Output of a DFT surrogate for materials that may not exist.

compound	space group	system	functional	result
NdPt4Ge12	P3m1	-	ML-r2SCAN	intraband plasma frequency 3.44 eV
CuV2O6	Pbam	-	ML-HSE06	E_form -2.01 eV atom⁻¹
Rb2Ni3Se4	Fddd	at 300 K	ML-r²SCAN+rVV10	phonon thermal conductivity of the isotopically pure crystal 1.78 W/m-K
orthorhombic ZnSO3 (010)	Pbca, No. 61	-	ML-r2SCAN	surface energy 0.35 J m⁻²